Values estimated by a neural network for possibly hypothetical materials (not calculations)

ML-r2SCAN with hybrid band edges gives an a-La₂S₃/GaN stack (remark: a learned potential made the glass; this method failed a lab check) a conduction band offset (insulator minus the semiconductor) of 1.07 eV.
ML-r2SCAN with hybrid band edges predicts that an a-Sm₀.₉Sc₀.₁O₁.₀₉N₀.₂₇/MoTe₂ monolayer stack (remark: a learned potential made the glass; this method failed a lab check; 4f levels left out) has a conduction band offset (insulator minus the semiconductor) of 2.29 eV.